Machine-learning estimates, not calculations

At the surrogate r2SCAN+rVV10 level, cubic ThN(100) on an orthorhombic CaAg(001) substrate shows a work of separation of 1.3 J/m².
At the surrogate r2SCAN+rVV10 level, orthorhombic PdSi(011) on a hexagonal Nb₂AlC(0001) substrate shows a work of separation of 3.9 J/m².
According to surrogate r2SCAN+rVV10, P63/mmc Cr2AlC(0001) on Fm-3m PbS(111) (remark: this method failed a lab check: work of separation) has a work of separation of 1.3 J/m².
At the surrogate r2SCAN+rVV10 level, cubic Sc₃InN(100) on a trigonal PtSe₂(0001) substrate shows a work of separation of 2 J/m².